Learned estimates of DFT results.

Cs3Ag2O4 (space group Amm2), at 300 K by ML-r2SCAN+U → frequency ω at which the normalized cumulative κ_L reaches 90% 172 cm-1
SrRuPdAs2 (space group I-4m2) by ML-r²SCAN → lightness (L*) 70.8
ScInZn2 (space group P4/mmm) by ML-r²SCAN → reflectivity for light of wavelength 650 nm 55.7 %
NaZnP₃O₉ (space group P2₁2₁2₁) by ML-r²SCAN → hole density-of-states effective mass 10.4 m0
Na₄SrU₃O₁₂ (space group Im3̄m) by ML-r2SCAN shifted to the HSE06 gap → direct absorption onset at α = 10 μm⁻¹ 4.49 eV
Cs₃K₃CdBr₈ (space group R3̄m) by ML-r2SCAN + SOC → r²SCAN bandgap including SOC 3.90 eV
CeBe₃Co₄O₁₂ (space group Im3̄) by ML-r2SCAN+U → Poisson's ratio ν 0.273
Y5Rh2Te (space group I4/mcm) by ML-r²SCAN → interband ε_2 at 1.5 eV 20.7